cubic TiN(100) on a trigonal BaSb₂O₆(101̄1) substrate
functional: ML-r2SCAN+rVV10 with HSE06 band edges
remark: this method failed a lab check
electron barrier: 0.6 eV

PdThTe₂ (P3m1, No. 156)
functional: ML-DFT (r2SCAN)
remark: without LO-TO splitting
top optical phonon: 165 cm⁻¹

largely disordered LaY/a-ZrO₂ interface, with 4.5 O/nm² at the interface
functional: ML-DFT (r2SCAN)
remark: a learned potential made the glass; this method failed a lab check
effective work function: 3.5 eV

Y₂MnCo₂Mo (Pm, No. 6), neutral Y vacancy defect, yttrium chemical potential at its upper limit
functional: ML-r2SCAN+rVV10
defect formation energy: 2.9 eV

ScZn₅Sn₂ (P4/mmm, No. 123)
functional: ML-DFT (r2SCAN)
energy of formation: -0.1 eV per atom

Ti₂MnCo₅B₂ (P3̄m1, No. 164)
functional: ML-DFT (r2SCAN)
energy of formation: -0.4 eV per atom

junction between β-(In₀.₁₂₅Ga₀.₈₇₅)₂O₃ and β-Al₀.₇₅In₀.₅Ga₀.₇₅O₃, (2̄01) orientation, at the in-plane lattice constant of β-Al₀.₂₅In₀.₂₅Ga₁.₅O₃
functional: an ML model of a dielectric-dependent hybrid + spin-orbit coupling
remark: this method failed a lab check
hole barrier from the first layer into the second: -0.1 eV

MgZn₄Te₄ (P3̄m1, No. 164)
functional: ML-r2SCAN+rVV10
shear modulus: 21 GPa

C₁₀H₁₁As₃O₅ (P1̄, No. 2)
functional: ML-r2SCAN+rVV10
hole mass: 6 m_e

SrYAgS₃(1 0 0) surface (P2₁/m, No. 11), from the bulk band edges
functional: ML-hybrid DFT (HSE06)
ionization potential: 5.5 eV

YScO₂Se (Pmn2₁, No. 31)
functional: ML-hybrid DFT (HSE06)
electronic permittivity: 5.2

amorphous Te25Ga23Se52
functional: ML-r2SCAN+D3
remark: a learned potential made the glass
predicted gap without tail states: 1.2 eV